A fitted model's guesses for real and hypothetical materials

## tetragonal Mg₈Nb₄Sb₈Pd₃Rh (P4̄m2, tetragonal)
ML-r2SCAN+rVV10 results
predicted bandgap: 0.00 eV

## CaYV6 (P-4)
ML-DFT (r2SCAN) results
predicted bandgap: 0.00 eV

## YZrAs (I4/mmm)
ML-DFT (r2SCAN) results
predicted bandgap: 0.00 eV

## Y3Zn14Cu4S3 (R-3m)
ML-DFT (r2SCAN) results
predicted bandgap: 0.00 eV